Machine-learning estimates, not calculations

At the ML-predicted HSE06 level, Na occupying one Hf site adjacent to Ga at a site normally held by Hf in zircon-type HfSiO4 (remark: shallow levels aren't counted) shows a ε(-1/-2) − E_V of 1.24 eV.
According to ML-HSE06, the K-on-Al substitution directly beside the Zr_Al substitutional defect in corundum (Al2O3) (remark: shallow levels aren't counted) has a distance of the +2/+1 level below the conduction band of 7.81 eV.
According to ML-r2SCAN, vacancy-mediated Au diffusion in SiC (space group F-43m) (3C, on Si's site, paired with a vacancy of Si, charge -1) has a long-range migration barrier of 4.52 eV.
According to ML-HSE06, a single Na interstitial paired with a single Cr interstitial at nearest-neighbour distance in c-Si (remark: shallow levels aren't counted) has a position of the +2/+1 level above the VBM of 0.66 eV.
According to ML-HSE06, a nearest-neighbor pair of nitrogen at an oxygen site and substitutional aluminum on the gallium sublattice in β-Ga2O3 (space group C2/m) (remark: shallow levels aren't counted) has a ε(+3/+2) above the valence band maximum of 0.88 eV.
At the ML-predicted HSE06 level, Se on Ge's site next to Sn on Ge's site in diamond-cubic Ge (space group Fd-3m) shows a binding energy when E_F lies at mid-gap of 0.19 eV.
According to ML-estimated HSE06, the interstitial Au atom [-1] in YF3 (orthorhombic) has a hopping barrier for long-range diffusion of 0.9 eV.
According to estimated HSE06, Se substituting for O and interstitial H on neighbouring sites in Hf0.5Zr0.5O2 in hafnia's polar orthorhombic form, with Hf and Zr in alternate (001) planes has an energy lowering upon pairing, Se_O(0) + H_i(+1) → Se_O–H_i(+1) of 0.24 eV.